# Machine-learning estimates for possibly hypothetical materials

LiTaO3(10−10)/TiN(001) interface by ML-r2SCAN+rVV10 with HSE06 band edges -> electron barrier 0.69 eV
a-Ga32Ge25Se43 (at.%) by ML-hybrid DFT (HSE06) (remark: a learned potential made the glass) -> estimated gap without tail states 2.05 eV
RuO2(110)/single-layer BiOBr junction by ML-r2SCAN+rVV10 with HSE06 band edges (remark: this method failed a lab check) -> electron barrier 0.31 eV
Pb5ZrMn4O15 (lead zirconium manganese oxide) (P4, no. 75), (001) surface by ML-r2SCAN+rVV10 -> ionization potential 4.52 eV
β-Al0.75In0.5Ga0.75O3/β-Al1.5Ga0.5O3 on β-Al0.75In0.5Ga0.75O3(010) by an ML model of a dielectric-dependent hybrid + spin-orbit coupling (remark: this method failed a lab check) -> electron barrier from the first layer into the second 1.34 eV
WNi6Au intermetallic (P4/mmm, no. 123), (001) surface by ML-DFT (r2SCAN) -> surface energy 1.89 J/m²
Sr10V6NiPt3O33 (Pm) by ML-DFT (r2SCAN) -> bulk modulus 86 GPa
Sc2B2O (Amm2), (110) surface by an ML model of the study of adsorption in HSE06+D4 (starting from r2SCAN's structures) -> adsorption energy of H by HSE06+D4 -1.24 eV